# A fitted model's guesses for materials that may not exist (not simulated directly)

When TaW2 (Pnma, no. 62) is calculated with ML-r2SCAN, the predicted band-gap energy is 0.0 eV.
We ran ML-r2SCAN+rVV10 on SrCaSc2Ag2Se6 (P-1) and found that its predicted band-gap energy is 1.2 eV.
We ran ML-HSE06 on a Br atom occupying an O lattice site (Br(O)) in BaHf3Mg2Zn3O12 (Cc, no. 9) (remark: further charges may be stable) and found that its donor level (1+/0) above Ev is 4.8 eV.
We ran ML-r2SCAN+rVV10 with HSE06 band edges on AlAs(110) on a PbBr2(001) substrate and found that its band offset VBM(film) − VBM(substrate) is 1.9 eV.
When an OsGe contact to Ge(111) is calculated with ML-r2SCAN with HSE06 band edges (remark: this method failed a lab check), the electron barrier height is 0.7 eV.
When ErSc(BO3)2 (Pm, no. 6) (300 K) is calculated with ML-r2SCAN, the isotopically pure lattice thermal conductivity is 4 W/m·K.
We ran ML-r2SCAN on lanthanum digermanide (P63/mmc, no. 194) and found that its free-carrier plasma frequency is 4.7 eV.
We ran ML-r2SCAN+rVV10 with HSE06 band edges on a Bi atom occupying a Hg lattice site (Bi(Hg)) in HgCd2S3 (Cc, no. 9) (remark: further charges may be stable) and found that its acceptor level (0/1-) above Ev is 1.7 eV.
We ran ML-r2SCAN+rVV10 on amorphous Al45Hf33Si22 oxynitride with 23% N (remark: a learned potential made the glass) and found that its ΔEf is -2.8 eV/atom.
We ran ML-r2SCAN+rVV10 on a Pb(111) coating on pseudobrookite-structured Ta3N5(110) (remark: this method failed a lab check) and found that its work of separation (WoS) is 0.7 J/m^2.
When In3Ti on HfO2 is calculated with ML-r2SCAN (remark: a learned potential made the glass; this method failed a lab check), the effective gate work function φm,eff is 3.9 eV.
We ran ML-r2SCAN+rVV10 with HSE06 band edges on Sb2Te3(0001) on a Sb2TeSe2(0001) substrate and found that its band offset VBM(film) − VBM(substrate) is 0.3 eV.
We ran ML-r2SCAN on a-Ge24Te10Se66 (remark: a learned potential made the glass) and found that its static dielectric constant is 9.
We ran ML-r2SCAN on amorphous B82Sr18 oxide (remark: a learned potential made the glass) and found that its static dielectric constant is 5.9.
When the (111) surface of ScPd2Ga (Fm-3m) is calculated with ML-r2SCAN, the work function Φ is 4.6 eV.
We ran ML-GW (G0W0 from r2SCAN) on Cd3ZnTe4 (I-42m, no. 121) and found that its predicted band-gap energy is 1.9 eV.
We ran ML-HSE06 on Cl on O's site in Ba7ScW8O32 (P1) (remark: further charges may be stable) and found that its donor level (1+/0) above Ev is 1.0 eV.
When SrMg2In2Te2PbO11 (C2, no. 5) is calculated with ML-r2SCAN+U (remark: without LO-TO splitting), the highest Γ-point phonon frequency is 708 1/cm.
We ran ML-r2SCAN on the (012) YCu3 surface (Pmmn, no. 59) and found that its work function Φ is 3.5 eV.
We ran an ML model of a dielectric-dependent hybrid+SOC on a PbTiO3/KNb0.5Ta0.5O3 heterostructure on LaAlO3(001) (remark: this method failed a lab check) and found that its band offset VBM(first layer) − VBM(second layer) is 1.4 eV.
We ran ML-r2SCAN on a VSn2 contact to ZnSe(001) and found that its interface energy per unit area is 0.6 J/m^2.
We ran ML-r2SCAN with HSE06 band edges on a Nb3Sn contact to ZnO(000-1) (remark: this method failed a lab check) and found that its electron barrier height is 0.2 eV.
When the (101) AgMg2InS4 surface (I-42m, no. 121) is calculated with an ML model of the study of adsorption in HSE06 (starting from r2SCAN's structures), the OH adsorption energy (HSE06) is 0.7 eV.
We ran ML-r2SCAN on an Ir2Si contact to AlGaN2(0001) and found that its interface energy per unit area is 1.4 J/m^2.